Within ML-DFT-r2SCAN, WIr3 on CdSe(000-1) is found to have an interface energy of 1.61 J/m².